Estimates from a network trained on simulations (not first-principles results).

At the ML-r2SCAN level, Li5CoO4 (P2/c) shows a bulk modulus B of 104 GPa.

At the ML-r2SCAN level, rhombohedral Gd3V3NiSb4Pt2 (R-3m) shows a ħω_p of 1.71 eV.

According to ML-r2SCAN, the (100) surface of Rh4Sb (C2/c) has a workfunction of 4.63 eV.

At the ML-r2SCAN+rVV10 with HSE06 band edges level, a cobalt aluminide (110)/lithium phosphate (010) stack shows a barrier height Φ_Bn of 4.24 eV.

According to ML-r2SCAN+rVV10 with HSE06 band edges, an aluminum(001)/lithium tantalate (10−10) stack has a barrier height Φ_Bn of 0.65 eV.

At the ML-r2SCAN+rVV10 level, the monoclinic Ba10NiBi6Rh3(20-1) surface (C2/m) shows a workfunction of 2.51 eV.

According to ML-r2SCAN+rVV10, copper tantalum selenide (100) covered by bismuth oxyselenide (103) (remark: this method failed a lab check) has a work of separation of 0.79 J/m2.

At the ML-r2SCAN level, tetragonal KNaTaMoO6 (P4bm) shows an estimated energy gap of 0.00 eV.

At the ML-HSE06 level, amorphous Si83Ta17 oxynitride with 26% N (remark: a learned potential made the glass) shows an estimated energy gap including band tails of 3.46 eV.

At the ML-r2SCAN with HSE06 band edges level, Y on Zn's site in Zn3Mo2O9 (P21/m) (in the growth that favours it most) (remark: further charges may be stable) shows a formation energy (E_F = E_g/2) of 0.73 eV.

At the ML model of a dielectric-dependent hybrid + spin-orbit coupling level, the La0.5Y0.5ScO3/lead titanate interface grown on K0.5Ag0.5NbO3(001) (remark: this method failed a lab check) shows a conduction-band edge of PbTiO3 above that of La0.5Y0.5ScO3 of -2.83 eV.

According to ML-r2SCAN+rVV10, melt-quenched amorphous Si0.41Al0.36B0.23O1.705 (remark: a learned potential made the glass) has a Young's modulus E of 69 GPa.

According to ML-r2SCAN, an isolated Cu impurity in cubic Zr (Im-3m) has a solution energy relative to the elemental solute of 0.41 eV.

At the ML-r2SCAN+rVV10 level, melt-quenched amorphous Ta0.48Ge0.2Nb0.17La0.15O2.25 (remark: a learned potential made the glass) shows a gravimetric density of 6.26 g/cm³.

According to ML-HSE06, a Sr atom occupying a Rb lattice site (Sr_Rb) in orthorhombic Rb2AgVTe4 (Fddd) (remark: further charges may be stable) has a (0/-) defect level above the top of the valence band of 1.40 eV.

According to ML-r2SCAN with HSE06 band edges, HfSn on N-terminated diamond(001) (remark: this method failed a lab check) has a barrier height Φ_Bn of 3.36 eV.

At the ML-r2SCAN level, trigonal BiAl(BO3)2 (P-31c) shows a hole effective mass m_h* of 1.30 m_e.

At the ML-HSE06 level, Br on Se's site in AsSe2 (C2) (remark: further charges may be stable) shows a (0/-) defect level above the top of the valence band of 1.35 eV.

According to ML-r2SCAN+rVV10, quasi-harmonic to first order, trigonal Ti4GeSi7 (P3m1) has a mean linear thermal expansion coefficient at 300 K from r2SCAN of 9.3 ppm/K.

At the ML-r2SCAN with HSE06 band edges level, a ScPd2Ga/SiGe(110) stack (remark: this method failed a lab check) shows a barrier height Φ_Bn of 0.60 eV.

According to ML-r2SCAN+rVV10, Li5H4AgF3I2O3S (C2/c) has an electron effective mass of 2.10 m_e.

At the ML-r2SCAN level, monoclinic Ca3IrGa2 (C2/m) shows an estimated energy gap of 0.00 eV.

According to ML-r2SCAN, the amorphous hafnium silicate/crystalline Ti3VN4 interface (remark: a learned potential made the glass; this method failed a lab check) has a metal gate effective work function of 4.07 eV.

At the ML-r2SCAN with HSE06 band edges level, a TiPdGe/gallium arsenide (110) stack (remark: this method failed a lab check) shows a barrier height Φ_Bn of 0.50 eV.

At the ML-r2SCAN+rVV10 level, the orthorhombic PtSiS(001) surface (Pbca) shows an ionization energy of 5.93 eV.

According to an ML model of an optimally tuned hybrid with spin-orbit coupling, orthorhombic BaCdZr2O6 (Imm2) has an estimated energy gap of 4.98 eV.

According to ML-DD-RSH-CAM with spin-orbit coupling, weberite-type Sm3TaO7 (C2221) (remark: 4f levels left out) has an estimated energy gap of 6.30 eV.

At the ML-r2SCAN with hybrid band edges level, the amorphous Sr0.5P0.5O1.07N0.46/gallium nitride interface (remark: a learned potential made the glass; this method failed a lab check) shows an electron tunneling barrier of 2.66 eV.

According to ML-r2SCAN, a neutral S vacancy in BMgCdSiS4 (I-4) (S-rich) has a formation energy E_f of 3.03 eV.

According to ML-r2SCAN+rVV10, melt-quenched amorphous C0.38Si0.36N0.17B0.09 (density 2.530 g/cm³) (remark: a learned potential made the glass) has an energy of formation of -0.05 eV atom⁻¹.

At the ML-r2SCAN level, the (100) surface of Er3SbO3 (C2/m) (remark: 4f levels left out) shows an ionization energy of 2.79 eV.

According to ML-r2SCAN+rVV10 with HSE06 band edges, a Ti2AlN(0001)/molybdenum diselenide (0001) Schottky contact (remark: this method failed a lab check) has a barrier height Φ_Bn of 0.60 eV.